At the ML-r²SCAN level, cubic CoAgAl4 in #221 shows a current spin polarisation P of 28 %. At the ML-r²SCAN level, orthorhombic Sr3Rh4 in #71 shows an imaginary part of the relative permittivity at 633 nm of 16.0. At the ML-r²SCAN level, tetragonal PtInSi in #129 shows a DOS at E_F with SOC of 0.296 per eV per atom. At the ML-r²SCAN level, Y4Mg3Al in R-3m shows an average interband contribution to Im(ε) in the 800–2500 nm range of 19.9. At the ML-r²SCAN+rVV10 level, the monoclinic SnGaBS4(10-1) surface in #4 shows a predicted surface band gap of 2.10 eV. According to ML-r²SCAN+rVV10, monoclinic Ba2LaPaP4 in #10 has a total magnetic moment per atom of 0.000 μB per atom. At the ML-r²SCAN+rVV10 level, hexagonal Y6RhAs2 in #189 shows an imaginary part of the relative permittivity at 633 nm of 11.5. At the ML-r²SCAN+U and PBEsol+U level, monoclinic Sr2Cu3Ge2O11 in #13 shows a linear birefringence of 0.757. According to ML-r²SCAN+rVV10, the rhombohedral HgP2Se4(10-14) surface in #166 has a predicted surface band gap of 0.66 eV. At the ML-r²SCAN level, trigonal La3In8Sn8 in #156 shows an E_coh of 3.32 eV/atom. According to ML-r²SCAN, tetragonal ScTa4Mo5 in #123 (remark: probably metallic, and in good metals electrons carry most of the heat) has a minimum phonon thermal conductivity of 0.760 W/m-K. At the ML-r²SCAN level, hexagonal Mg2SrSi6 in #191 shows a σ_abs/V for a small spherical nanoparticle in water at λ = 700–1350 nm of 3.78 μm²/μm³.